Surrogate-model predictions

ML-r²SCAN+rVV10 gives an Y(0001)/rock salt-type NbC(110) stack (remark: this method has passed no lab check, and failed one on pairs that react) an interface separation energy of 4.31 J m⁻². ML-r²SCAN+rVV10 predicts that CsCl-type ErMg(110) on cubic LuRh2(110) has a work of separation per unit area of 3.65 J m⁻². ML-r²SCAN+rVV10 gives cubic La2Hf2O7(110) on cubic Cs2PbCl6(110) a work of separation per unit area of 0.65 J m⁻². ML-r²SCAN+rVV10 gives Pm-3m Pd3Sn(111) on F-43m BP(111)B (remark: this method failed a lab check: work of separation) a work of separation per unit area of 2.16 J m⁻². ML-r²SCAN+rVV10 predicts that face-centered cubic Ni(111) on half-Heusler YNiSb(110) (remark: this method failed a lab check: work of separation) has a work of separation per unit area of 2.83 J m⁻². ML-r²SCAN+rVV10 predicts that orthorhombic V6Si5(010) on trigonal GaAsO4(01-12) (remark: this method failed a lab check: work of separation) has a work of separation per unit area of 2.39 J m⁻². ML-r²SCAN+rVV10 gives rhombohedral Pt2Te3(0001) on hexagonal YGa2(10-11) a work of separation per unit area of 0.95 J m⁻². ML-r²SCAN+rVV10 gives P63/mmc Er(10-10) on P4/nmm LaSF(001) (remark: this method failed a lab check: work of separation) a work of separation per unit area of 1.68 J m⁻². ML-r²SCAN+rVV10 gives face-centered cubic Pb(100) on tetragonal MoSi2(101) a work of separation per unit area of 1.55 J m⁻². ML-r²SCAN+rVV10 predicts that rhombohedral NaLuS2(0001) on monoclinic HfO2(10-1) has a work of separation per unit area of 0.51 J m⁻². ML-r²SCAN+rVV10 predicts that Pnnm FeP2(010) on Pcca BiGaO3(001) has a work of separation per unit area of 1.48 J m⁻². ML-r²SCAN+rVV10 predicts that tetragonal Ti4O5(001) on α-V3S(100) has a work of separation per unit area of 2.75 J m⁻². ML-r²SCAN+rVV10 gives Fm-3m Pt(110) on R-3c GaF3(01-12) (remark: this method failed a lab check: work of separation) a work of separation per unit area of 0.65 J m⁻². ML-r²SCAN+rVV10 predicts that Co2Si-type Ni2Ge(100) on trigonal GeO2(10-11) (remark: this method failed a lab check: work of separation) has a work of separation per unit area of 1.53 J m⁻². ML-r²SCAN+rVV10 predicts that monoclinic NbSe3(001) on cubic Y2Ti2O7(100) (remark: this method failed a lab check: work of separation) has a work of separation per unit area of 0.57 J m⁻². ML-r²SCAN+rVV10 predicts that a CuPd(110)/Ti-terminated aluminium diboride-type TiB2(0001) stack (remark: this method has passed no lab check, and failed one on pairs that react) has an interface separation energy of 4.93 J m⁻². ML-r²SCAN+rVV10 gives a Co(0001)/W-terminated CuAl2-type W2B(001) stack (remark: this method has passed no lab check, and failed one on pairs that react) an interface separation energy of 5.61 J m⁻². ML-r²SCAN+rVV10 predicts that a La(111)/C49-type ZrSi2(001) stack (remark: this method has passed no lab check, and failed one on pairs that react) has an interface separation energy of 2.5 J m⁻². ML-r²SCAN+rVV10 gives rhombohedral RbYS2(0001) on cubic SrF2(111) a work of separation per unit area of 0.16 J m⁻². ML-r²SCAN+rVV10 gives a Zr(0001)/MnP-type PtSi(111) stack (remark: this method has passed no lab check, and failed one on pairs that react) an interface separation energy of 4.2 J m⁻². ML-r²SCAN+rVV10 predicts that P4/nmm WO3(001) on Fd-3m Gd2Ti2O7(100) has a work of separation per unit area of 1.06 J m⁻². ML-r²SCAN+rVV10 gives orthorhombic PdF4(100) on tetragonal Ca3BN3(110) a work of separation per unit area of 4.92 J m⁻². ML-r²SCAN+rVV10 predicts that Pm-3m TmAu(100) on Pnma Ca2Si(011) (remark: this method failed a lab check: work of separation) has a work of separation per unit area of 1.81 J m⁻². ML-r²SCAN+rVV10 predicts that body-centered cubic Li(110) on rhombohedral Th3N4(0001) (remark: this method failed a lab check: work of separation) has a work of separation per unit area of 1.31 J m⁻². ML-r²SCAN+rVV10 predicts that L12 NbRh3(110) on orthorhombic Sb2Se3(101) (remark: this method failed a lab check: work of separation) has a work of separation per unit area of 2.61 J m⁻². ML-r²SCAN+rVV10 gives orthorhombic Hf3AlN(021) on tetragonal CuGaSe2(101) (remark: this method failed a lab check: work of separation) a work of separation per unit area of 2.3 J m⁻². ML-r²SCAN+rVV10 predicts that Ir(111) on LaScO3(001) (orthorhombic perovskite structure) (remark: this method failed a lab check: a work of adhesion's change between two substrates) has an interface separation energy of 1.54 J m⁻². ML-r²SCAN+rVV10 predicts that orthorhombic CrB(010) on hexagonal Nb5N6(10-10) has a work of separation per unit area of 4.14 J m⁻². ML-r²SCAN+rVV10 gives orthorhombic WTe2(001) on hexagonal ZrNi3(10-11) a work of separation per unit area of 1.85 J m⁻². ML-r²SCAN+rVV10 predicts that NaCl-type InTe(111) on cubic ScB12(100) has a work of separation per unit area of 1.48 J m⁻². ML-r²SCAN+rVV10 gives body-centered cubic Li(110) on cubic TmAu(110) a work of separation per unit area of 1.64 J m⁻². ML-r²SCAN+rVV10 predicts that cubic ZrRh3(110) on orthorhombic Sb2Se3(101) (remark: this method failed a lab check: work of separation) has a work of separation per unit area of 2.55 J m⁻².